Estimates for ideal, clean interfaces

Zr5Ge3(10-10)/SrSnO3(001) was studied in ML-predicted r2SCAN+rVV10 (remark: this method failed a lab check: work of separation), where its interface separation energy equals 4.18 J/m². Within ML-predicted r2SCAN+rVV10, I4/mmm NbGa3(112) on Im-3m Li(110) is found to have an interface separation energy of 1.92 J/m². Nb2AlC(0001)/TbNiSb(100) was studied in ML-predicted r2SCAN+rVV10 (remark: this method failed a lab check: work of separation), where its interface separation energy equals 3.22 J/m². Within ML-predicted r2SCAN+rVV10, I4/mmm WSi2(101) on P4/mbm V3B2(110) is found to have an interface separation energy of 4.59 J/m². CaAg(001)/V(111) was studied in ML-predicted r2SCAN+rVV10, where its interface separation energy equals 2.34 J/m². Within ML-predicted r2SCAN+rVV10, TaB(010)/Tm(0001) is found to have an interface separation energy of 4.18 J/m². Within ML-predicted r2SCAN+rVV10, TiB(101)/SrMg(100) is found to have an interface separation energy of 2.45 J/m². NbP(001)/Zr9S2(001) was studied in ML-predicted r2SCAN+rVV10, where its interface separation energy equals 4.16 J/m². Ta2Se(001)/Ge(111) was studied in ML-predicted r2SCAN+rVV10 (remark: this method failed a lab check: work of separation), where its interface separation energy equals 0.64 J/m². a film of W(110) on C54-structured TiSi2(111) was studied in ML-predicted r2SCAN+rVV10 (remark: this method has passed no lab check, and failed one on pairs that react), where its work of interfacial separation per unit area equals 4.09 J/m². Within ML-predicted r2SCAN+rVV10, ZrGe2(010)/SrGa4O7(110) (remark: this method failed a lab check: work of separation) is found to have an interface separation energy of 1.99 J/m². a film of Ni(001) on C49-structured TiSi2(010) was studied in ML-predicted r2SCAN+rVV10 (remark: this method has passed no lab check, and failed one on pairs that react), where its work of interfacial separation per unit area equals 4.34 J/m². NiSi2(111)/tetragonal YSi2(101) was studied in ML-predicted r2SCAN+rVV10, where its interface separation energy equals 1.96 J/m². I41md NbP(101) on P63/mmc NbSe2(0001) was studied in ML-predicted r2SCAN+rVV10, where its interface separation energy equals 1.17 J/m². Within ML-predicted r2SCAN+rVV10, Fm-3m PtIn2(111) on R-3m Sr2NI(10-14) (remark: this method failed a lab check: work of separation) is found to have an interface separation energy of 0.86 J/m². Within ML-predicted r2SCAN+rVV10, LaCd(110)/orthorhombic BaTiO3(100) (remark: this method failed a lab check: work of separation) is found to have an interface separation energy of 1.73 J/m².